Estimates, from a fitted model

Columns: ML-estimated band gap energy [eV]; ML-estimated melting temperature T_m [K]; ML-estimated thermal conductivity [W/(m K)]; ML-estimated Debye θ [kelvins]; ML-estimated zero-frequency dielectric constant
SnS₁.₄₃Se₀.₅₇ | 1.78, 952, 3.4, 213, 14.0
Cd₀.₉₆Zn₀.₀₄S | 2.46, 1623, 8, 219, 8.7
In₀.₈Ga₀.₂CuSe₂ | 1.10, 1200, 3.4, 228, 11.8
Ca₈IrO₁₄V₂ | 1.31, 1879, 2.1, 438, 16.6
GdDy₀.₀₃Ho₀.₉₇O₃ | 5.71, 2480, 2.3, 402, 20.8
InP0.98Sb0.02 | 1.30, 1268, 28, 298, 12.8
AuS₀.₃₂Se₀.₆₈I | 1.50, 628, 0.57, 118, 10.3
Cs₃Se₉Te₃Y₅Zn₃ | 2.03, 1518, 0.9, 189, 11.7
KEuF3 (Pm-3m) | 3.04, 1267, 2.2, 285, 7.2
Rb4SbIn3Se7 | 2.11, 951, 0.48, 151, 10.1
ScC0.8P0.2O3 | 5.22, 1513, 4.4, 496, 9.5
AsHO₃ (Pbcm) | 4.93, 645, 4.8, 397, 7.6
O₉PbRbSc₅ | 3.89, 2007, 2.4, 460, 23.7
Na₁.₇K₀.₃SrP₄O₁₂ | 7.40, 1115, 1.4, 426, 6.6
As1.96OsS0.04 | 0.91, 1654, 12, 412, 27.2
MgWS4 (P2/c) | 1.63, 1188, 2.3, 254, 13.7
Ag₁₂As₄S₁₃ | 2.05, 759, 0.33, 141, 19.9
CsPb0.42Sn0.58I3 (Pnma) | 1.32, 758, 0.26, 114, 24.6
Ni0.75Mg0.25O | 3.85, 2247, 17, 656, 10.4
CdSe2I | 1.93, 811, 0.70, 151, 13.7
Zn0.8Ba0.2H2O2 | 4.67, 778, 2.0, 341, 8.4
In₃Na₇S₁₆Si₄ | 3.19, 1079, 1.1, 250, 9.0
BaO₁₁P₂V₂ | 2.46, 1200, 2.3, 430, 11.2
Bi₅Na₂Rb₉S₉Te₄ | 1.26, 926, 0.40, 160, 16.5
Ca₀.₉Eu₀.₁Cd₂P₂ | 1.52, 1350, 2.8, 298, 19.8
CsTi₀.₂₅W₁.₇₅O₆ | 3.30, 1299, 1.5, 291, 24.8
EuGeMgSe₄ | 2.12, 1221, 1.1, 215, 11.2
Na₀.₈Cu₀.₂In₅S₈ | 1.96, 1241, 1.9, 250, 15.5
CEr₄Eu₈O₂₀ | 3.45, 2116, 2.8, 354, 15.8
Ba₂GeSe₃.₂₅Te₀.₇₅ | 1.79, 1410, 0.76, 175, 12.3
CuSc₂Se₀.₆₅Te₃.₃₅ | 0.39, 1357, 1.3, 201, 18.2
CdS₄SrZr | 2.38, 1435, 1.2, 266, 18.3